Values estimated by a neural network (not first-principles results).

Compound, Symmetry, Case, Theory, Remark, Result
Zr4Mn2Ge7Ir18Rh5, Fmmm, -, ML-r2SCAN meta-GGA, -, bulk modulus B0 252 GPa
Cs2InAlSe4, C2, -, ML-r²SCAN+rVV10, -, predicted band-gap energy 2.8 eV
BeZn2F6, P42/mnm, -, ML-r²SCAN and HSE06, -, optical permittivity ε_opt 2.2
"junction between Ge1−xSnx (x = 0.09375) and Si1−xGex (x = 0.59375), (001) orientation, at the in-plane lattice constant of Si0.5Ge0.5", -, -, ML-HSE06 + spin-orbit coupling, this method failed a lab check, conduction band step from Ge0.90625Sn0.09375 to Si0.40625Ge0.59375 -0.1 eV
trigonal MgMnZr2O5N, "P31m, #157", -, ML-r²SCAN+U and HSE06, -, total (electronic + ionic) dielectric constant 20
I4/mcm CuAl2(101)/I-42d CdSnP2(110) contact, -, -, ML-r²SCAN+rVV10 with HSE06 band edges, this method failed a lab check, barrier height ΦBn 0.2 eV
cubic IrP3, "Im-3, #204", C at the P position, ML-HSE06 hybrid DFT, further charges may be stable, ε(0/1-) − Ev 0.0 eV
ZnInLuS4, Cmcm, "(110) surface, from the bulk band edges", ML-HSE06 hybrid DFT, -, ionisation energy 6.7 eV
"Fm-3m Pt(100) on R-3m Ba3Nb2O8(01-15), fit 4", -, -, ML-r²SCAN+rVV10 with HSE06 band edges, this method failed a lab check, barrier height ΦBn 2.9 eV
(100)-oriented cubic LaHfIn6Cu6Ag4 surface, "Pn-3, #201", -, ML-r2SCAN meta-GGA, -, work function Φ 4.1 eV
InCu4Ag2Sn6, Fm-3m, -, ML-r2SCAN meta-GGA, -, intraband plasma frequency 6.0 eV
B3Cu2S, P-3m1, (10-12) surface, ML-r2SCAN meta-GGA, -, γ_surf 0.7 J m-2
CaMgS2O6, P-1, -, ML-r2SCAN meta-GGA, -, optical permittivity ε_opt 2.8
P4mm PbTiO3(210) grown on Fm-3m KCl(100), -, -, ML-r²SCAN+rVV10 with HSE06 band edges, -, valence band step from KCl to PbTiO3 2.1 eV
Al3Sc(111) on top of orthorhombic perovskite-type NaTaO3(001), -, -, ML-r²SCAN+rVV10, this method failed a lab check, ideal work of separation (W_sep) 1.2 J m-2
rhombohedral NbRh4Al3, "R-3m, #166", -, ML-r2SCAN meta-GGA, -, intraband plasma frequency 3.3 eV